Estimates for ideal, clean interfaces

Cmcm InI(111) on P-3m1 La2O2S(01-11)
functional: ML-estimated r2SCAN+rVV10
work of separation: 0.4 J/m²

Ta-terminated TaB2(0001)–Ta(110) interface
functional: ML-estimated r2SCAN+rVV10
remark: this method has passed no lab check, and failed one on pairs that react
work of separation: 5.8 J/m²

NiO(100) covered by Cu(100)
functional: ML-estimated r2SCAN+rVV10
remark: this method failed a lab check: work of separation
work of separation: 1.3 J/m²

SrCu2O2(100) covered by Sr3V2O8(0001)
functional: ML-estimated r2SCAN+rVV10
work of separation: 1.1 J/m²

NbIr3(110) covered by YMg(100)
functional: ML-estimated r2SCAN+rVV10
work of separation: 4.9 J/m²

MnIr(101) covered by hexagonal Co(10-11)
functional: ML-estimated r2SCAN+rVV10
work of separation: 4.7 J/m²

Ti(10-10) covered by Ti3SiC2(10-12)
functional: ML-estimated r2SCAN+rVV10
work of separation: 4.5 J/m²

Mo(111) covered by MnAs(10-10)
functional: ML-estimated r2SCAN+rVV10
work of separation: 3 J/m²

ZrSi(010) covered by FeNi3(110)
functional: ML-estimated r2SCAN+rVV10
work of separation: 3.9 J/m²

Pb2OClF(010) covered by TiN(100)
functional: ML-estimated r2SCAN+rVV10
remark: this method failed a lab check: work of separation
work of separation: 0.5 J/m²

Im-3m Cr(100) on R-3m RbTbSe2(10-11)
functional: ML-estimated r2SCAN+rVV10
remark: this method failed a lab check: work of separation
work of separation: 0.9 J/m²

PdSi(011) covered by WN(10-10)
functional: ML-estimated r2SCAN+rVV10
work of separation: 1.3 J/m²

P63/mmc Nb2GaC(0001) on Fm-3m ZrN(100)
functional: ML-estimated r2SCAN+rVV10
work of separation: 2.6 J/m²

ZrB12(110) covered by Cu(100)
functional: ML-estimated r2SCAN+rVV10
work of separation: 3.7 J/m²

Fm-3m Mg2Sn(111) on Fm-3m PbS(110)
functional: ML-estimated r2SCAN+rVV10
work of separation: 0.8 J/m²

Ta(110) covered by Ni3P(110)
functional: ML-estimated r2SCAN+rVV10
work of separation: 4.2 J/m²